Surrogate-model predictions

Formula  Method  Remark  Work of separation (WoS) [J/m^2]
film of monoclinic NbAs2 (20-1) on orthorhombic SrGa2Te4 (110)  ML-predicted r2SCAN+rVV10  this method failed a lab check: work of separation  0.8
film of tetragonal CrO2 (100) on hexagonal Ru (0001)  ML-predicted r2SCAN+rVV10  -  2.02
film of tetragonal YB4 (001) on rhombohedral AlF3 (01-12)  ML-predicted r2SCAN+rVV10  this method failed a lab check: work of separation  1.6
film of rhombohedral As (0001) on cubic NbIr3 (111)  ML-predicted r2SCAN+rVV10  -  2.18